These calculated values have been blurred a little, so none is exact.

The approximate HSE06 + SOC ΔE_c (In0.9375Ga0.0625As0.5625P0.4375 relative to In0.5Ga0.5As) for In0.5Ga0.5As/In0.9375Ga0.0625As0.5625P0.4375 on InP(001) is about -0.2 eV.
In approximate HSE06, the ΔE for impurity transfer (bulk Si → bulk Si0.5Ge0.5) associated with Zn incorporated on Ge or Si sites at the boundary between the Si0.5Ge0.5 layer and the underlying Si(001) (sheet concentration of 1.69×10¹⁴ atoms/cm²) (remark: the alloy is an ordered stand-in) is about -0.7 eV.
For a system consisting of a (10-12) grain boundary in Ru with O for its tight atom, the approximate r2SCAN segregation energy per defect is -1.96 eV.
According to approximate HSE06 + SOC, the ΔE_v (Zn0.75Mg0.25Se relative to Ge) for ZnMgSe (Zn content 75%)/Ge, coherently strained to (110)-oriented Ge equals -1.54 eV.
Checked the approximate r2SCAN metastable ε(+4/+3) − E_v for a N dopant on an O site complexed with an Y dopant on a Ti site (NO–YTi) in anatase TiO2 (I4_1/amd) (remark: N_O–Y_Ti(+4) has rearranged away from the named sites; N_O–Y_Ti(+4) may not be converged; the host may rearrange around N_O–Y_Ti(+4)) and got 1.15 eV.
We report the approximate HSE06 + SOC ΔE_c (Hg0.6875Mg0.3125S0.6875Se0.3125 relative to CdS0.5625Se0.4375) for CdSSe (Se content 43.75%)/Hg0.6875Mg0.3125S0.6875Se0.3125, coherently strained to (001)-oriented InP as about -0.56 eV.
In the case of Pnma LaLuO3(001) on Pbam PbZrO3(100), the ΔE_c (LaLuO3 relative to PbZrO3) from approximate r²SCAN+rVV10 with HSE06 band edges is about 1.03 eV.
For reference, the approximate r²SCAN+rVV10 with HSE06 band edges electron Schottky barrier for the V3B2(100) [P4/mbm]/InGaSb2(100) [P-4m2] [zincblende (110)] contact (remark: this method failed a lab check: a barrier's change between two metals on one substrate) is about -0.12 eV.
We consider Mg substituting for Al or Ga at the Al0.5Ga0.5As/GaAs(001) interface (sheet concentration of 0.78×10¹⁴ atoms/cm²), for which the approximate r2SCAN segregation energy from bulk Al0.5Ga0.5As is -0.01 eV.
With the approximate r2SCAN functional, the E_form(vacancy) for Cu migration by the vacancy mechanism in Au (Fm-3m, fcc, on Au's site, paired with a vacancy of Au) works out to 0.61 eV.
Our approximate r2SCAN estimate of the segregation energy from bulk Si for Tl in place of Ge or Si at the interface of Ge on Si(110) (0.8×10¹⁴ per cm²) is -0.4 eV.
We consider vacancy-assisted diffusion of substitutional Zr on Ti sites in anatase TiO2 (q = -4) (remark: The r2SCAN search in 96 sites also met a path whose top is at only about 2.0 eV), for which the approximate HSE06 energy of the highest-lying transition state in which the impurity atom moves is about 2.5 eV.
Here the E_c − ε(0/-2) for a C dopant on a B site complexed with a Mg dopant on a B site (CB–MgB) in h-BN (P6_3/mmc) (remark: C_B–Mg_B(-2) has rearranged away from the named sites) is given by approximate HSE06 as about 0.55 eV.
